Estimated by a model fitted to DFT

monoclinic ZrO2, Sc-for-Zr substitution next to C at an interstitial site; surrogate HSE06 (remark: shallow levels aren't counted); (0/-) level relative to the valence band maximum 3.37 eV
CuAu-I ordered InGaAs2, Fe-for-In substitution next to a Na-for-Ga substitution, chemically ordered alloy; surrogate HSE06; binding energy of the complex (positive = bound) for Fe_In (q = 0) + Na_Ga (q = -1) ⇌ (Fe_In-Na_Ga) (q = -1) 0.34 eV
c-Si, Al on a lattice site next to Cr on a lattice site; ML-predicted HSE06; binding energy of the complex (positive = bound) for Al_Si (q = -1) + Cr_Si (q = +1) ⇌ (Al_Si-Cr_Si) (q = 0) 0.77 eV
α-quartz SiO2, Cu-for-Si substitution next to vanadium at an interstitial site; ML-predicted HSE06 (remark: shallow levels aren't counted); (+/0) level relative to the valence band maximum 2.89 eV
4H-SiC (space group P63mc), K on Si's site next to Sn on Si's site; estimated HSE06; binding energy of the complex (positive = bound) for K_Si (q = 0) + Sn_Si (q = 0) ⇌ (K_Si-Sn_Si) (q = 0) 0.07 eV
alpha-Al2O3, N-for-O substitution next to Mn at an interstitial site; ML-HSE06; binding energy of the complex (positive = bound) for N_O (q = +1) + Mn_i (q = +3) ⇌ (N_O-Mn_i) (q = +4) 0.43 eV
C (space group Fd-3m), Pt on a lattice site next to the C self-interstitial; surrogate HSE06; binding energy of the complex (positive = bound) for EF = Ev + Eg/2 4.2 eV
monoclinic HfO2 (space group P21/c), Be on Hf's site next to a vacancy of Hf; estimated HSE06; binding energy of the complex (positive = bound) for Be_Hf (q = -2) + v_Hf (q = 0) ⇌ (Be_Hf-v_Hf) (q = -2) 1.1 eV
bixbyite In2O3, As-for-O substitution next to a Ti-for-In substitution; ML-predicted HSE06 (remark: shallow levels aren't counted); (2+/0) level relative to the valence band maximum 1.69 eV
wurtzite GaN (space group P63mc), As on N's site next to I on N's site; ML-HSE06; binding energy of the complex (positive = bound) for As_N (q = 0) + I_N (q = +2) ⇌ (As_N-I_N) (q = +2) 0.08 eV
HfZrO4 (space group Pc), Lu-for-Zr substitution next to Be at an interstitial site, chemically ordered alloy; estimated HSE06; binding energy of the complex (positive = bound) for Lu_Zr (q = -1) + Be_i (q = -2) ⇌ (Lu_Zr-Be_i) (q = -3) 0.01 eV
zinc-blende GaAs, S-for-As substitution next to a Ti-for-Ga substitution; surrogate HSE06 (remark: shallow levels aren't counted); (+/0) level relative to the valence band maximum 1.24 eV
rutile TiO2 (space group P42/mnm), Cl on O's site next to Ge on Ti's site; ML-estimated HSE06; binding energy of the complex (positive = bound) for Cl_O (q = +1) + Ge_Ti (q = 0) ⇌ (Cl_O-Ge_Ti) (q = +1) 0.11 eV
ZnSe (space group F-43m), diffusion of interstitial Mo, zinc-blende, 3+ charge state; ML-predicted r²SCAN; migration barrier 1.28 eV
AlN (space group P63mc), Ta migration by the interstitial mechanism, wurtzite, charge 0; ML-predicted r²SCAN; migration barrier 1.67 eV
sphalerite-type CdTe, Br-for-Te substitution next to Co at an interstitial site; ML-predicted HSE06 (remark: shallow levels aren't counted); (2+/0) level relative to the valence band maximum 1.42 eV
MgO (space group Fm-3m), interstitial C next to interstitial vanadium (V, which isn't a vacancy); estimated HSE06; binding energy of the complex (positive = bound) for C_i (q = -2) + vanadium_i (q = +1) ⇌ (C_i-vanadium_i) (q = -1) 2.64 eV
GaSb (space group F-43m), v_Ga-mediated Mn_Ga diffusion, zinc-blende, 3- charge state; ML-r²SCAN; migration barrier 1.8 eV
BeO (space group P6_3mc), diffusion of interstitial C, wurtzite, 4+ charge state; ML-HSE06; migration barrier 2.37 eV
2H-MoS2, I-for-S substitution next to Cr at an interstitial site; surrogate HSE06; binding energy of the complex (positive = bound) for I_S (q = +1) + Cr_i (q = +2) ⇌ (I_S-Cr_i) (q = +3) -0.92 eV
sinoite (Si2N2O), Nb-for-Si substitution next to an Y-for-Si substitution; ML-estimated HSE06 (remark: shallow levels aren't counted); (+/0) level relative to the valence band maximum 0.81 eV
zircon (ZrSiO4), Hf-for-Zr substitution next to a Mg-for-Zr substitution; ML-predicted HSE06; binding energy of the complex (positive = bound) for Hf_Zr (q = 0) + Mg_Zr (q = 0) ⇌ (Hf_Zr-Mg_Zr) (q = 0) 0.07 eV
cubic CaF2, Sr-for-Ca substitution next to a Zr-for-Ca substitution; estimated HSE06 (remark: shallow levels aren't counted); (0/-) level relative to the valence band maximum 9.12 eV
Y3Al5O12 (space group Ia-3d), S migration by the interstitial mechanism, garnet, charge +2; ML-predicted r²SCAN; migration barrier 1.23 eV